Learned estimates of DFT results:

ML-r2SCAN+rVV10 run on amorphous Ge6Te90Se4 (remark: a learned potential made the glass) finished: Young's modulus of elasticity = 18.9 GPa
ML-r2SCAN run on glassy Al18.1W13.7O68.2 (remark: a learned potential made the glass) finished: total dielectric constant (electronic + ionic) = 8.2
ML-r2SCAN run on Na6ScU4AlN12 [C2/c] finished: shear modulus μ = 58 GPa
ML-r2SCAN+rVV10 run on P6/mmm LaCu2(0001) on Ibam SiSe2(110) (remark: this method failed a lab check) finished: ideal work of separation (W_sep) = 1.35 J m⁻²
ML-r2SCAN run on Y2MnIr [Fm-3m] finished: shear modulus μ = 37.0 GPa
an ML model of a dielectric-dependent hybrid + spin-orbit coupling run on β-(InxGa1−x)2O3 (x = 0.125)/β-AlInxGa1−xO3 (x = 0.25) heterostructure grown on β-Al0.5In0.25Ga1.25O3(001) (remark: this method failed a lab check) finished: valence band offset ΔEv (positive if lower in β-AlIn0.25Ga0.75O3) = 0.14 eV
ML-r2SCAN with HSE06's shift run on amorphous Si50Mg26Co24 oxynitride with 50% N (remark: a learned potential made the glass; this method failed a lab check) finished: predicted E_Tauc = 3.79 eV
ML-r2SCAN+rVV10 with HSE06 band edges run on WSi2N4 monolayer supported on nickel disilicide (111) (remark: this method failed a lab check) finished: n-type Schottky barrier = 1.47 eV
ML-RPBE run on Lu2V2O7 [Fd-3m], (111) surface finished: RPBE ΔE_ads(*H) = -0.53 eV
ML-BEEF-vdW, on RPBE's structures run on BaPdSn6 [P4/mmm], (103) surface finished: E_ads of CO (BEEF-vdW) = -0.49 eV
ML-r2SCAN run on Hf3Cd2InB3 [P-43m, No. 215] finished: electron-phonon resistivity at 300 K = 18.7 μΩ cm
ML-r2SCAN+rVV10 with HSE06 band edges run on H13C6NO2 [R32, No. 155], O interstitial, in the growth that favours it most (remark: further charges may be stable) finished: defect formation energy E^f for a mid-gap Fermi level = 2.28 eV
ML-HSE06 run on TeS2 [R-3m], (01-18) surface, from the bulk band edges finished: ionization potential (IP) = 5.65 eV
ML-r2SCAN run on Ca2Rh2InGe3 [Cm, No. 8] finished: predicted energy gap = 0.00 eV
ML-r2SCAN run on ZnCu2Pd9W [C222, No. 21] finished: formation energy = -0.16 eV atom⁻¹
ML-r2SCAN run on Cu2BeGeS4 [I-42m, No. 121], (101) facet, from the bulk band edges finished: ionization potential (IP) = 5.48 eV
ML-r2SCAN run on Sc2CoGe6 [Cmce, No. 64], (010) facet finished: H adsorption energy (r2SCAN) = -0.19 eV
ML-r2SCAN+rVV10 run on Fm-3m PbS(110) on P63/mmc WSe2(0001) (remark: this method failed a lab check) finished: ideal work of separation (W_sep) = 0.33 J m⁻²
ML-HSE06 run on Tl2Rh(H2P2O7)2·2H2O [P-1, No. 2] finished: high-frequency dielectric constant ε∞ = 2.69
ML-r2SCAN with HSE06 band edges run on interface between Ti2Pd3 and O-terminated diamond(001) (remark: this method failed a lab check) finished: n-type Schottky barrier = 2.81 eV
ML-PBEsol run on Er4CSe3 [I4/mmm, No. 139] finished: electron-phonon resistivity at 300 K = 29.1 μΩ cm
ML-r2SCAN run on ScThZn [P4/nmm, No. 129] finished: Drude plasma energy ħΩ_p = 3.42 eV
ML-r2SCAN run on Ti4Cd2B3O15 [Imm2, No. 44], (100) facet finished: specific surface energy = 0.81 J m⁻²
ML-r2SCAN+rVV10 run on glassy Hf25.6Mg7Zr6.2Si2.5O24.6N34 (remark: a learned potential made the glass) finished: mass per unit volume = 8.13 g/cc
ML-r2SCAN run on Ti3Mg in contact with hafnium oxide (remark: a learned potential made the glass; this method failed a lab check) finished: eWF = 3.39 eV
ML-r2SCAN with HSE06's shift run on glassy Si24.7Al10.5Ba6.7O30.8N27.3 (remark: a learned potential made the glass; this method failed a lab check) finished: predicted E_Tauc = 4.77 eV
ML-r2SCAN run on Ir3Sr in contact with alumina (remark: a learned potential made the glass) finished: work of separation W_sep without relaxation = 1.66 J m⁻²
ML-r2SCAN run on Mg3Ni2Pd [P4/mmm] finished: bulk elastic modulus = 98 GPa
ML-r2SCAN, from the Fermi surface run on Sr4Ti3VN8 [P-6, No. 174] finished: mean free-carrier plasma frequency ωpl = 1.39 eV
ML-r2SCAN with HSE06 band edges run on Mg2Sb2O7 [P21/c], Sb vacancy (remark: further charges may be stable) finished: transition level ε(+/0) measured from the VBM = 1.43 eV
an ML model of a dielectric-dependent hybrid + spin-orbit coupling run on strontium stannate/BaZrxGe1−xO3 (x = 0.75) heterostructure grown on PbSnO3(001) (remark: this method failed a lab check) finished: conduction band offset ΔEc (positive if lower in SrSnO3) = 1.58 eV
ML-r2SCAN run on barium tetraborate [P-1, No. 2] finished: shear modulus μ = 69 GPa